Estimates from a network trained on simulations for materials that may not exist:

We ran ML-r²SCAN+rVV10 on K2SiTe5 in I4/mcm and found that its mean lattice thermal conductivity with one isotope of each element at 300 K by the Boltzmann equation in r2SCAN is 0.68 W/(m K).

When HfPN3 in No. 63 is calculated with ML-r2SCAN, the mean electron mass is 0.62 m_e.